ML-DFT-r2SCAN predicts that KMg2V4Si2N11 [P4bm, No. 100] has an E_coh per atom of 5.35 eV atom⁻¹.

ML-DFT-r2SCAN gives Ca4ScZn5 [P4/mmm, No. 123] an E_coh per atom of 2.21 eV atom⁻¹.

ML-DFT-r2SCAN predicts that NbPd5Sb4 [P4/mmm] has an E_coh per atom of 4.06 eV atom⁻¹.

ML-DFT-r2SCAN gives MgAg2AlF8 [P2/m, No. 10] an E_coh per atom of 4.18 eV atom⁻¹.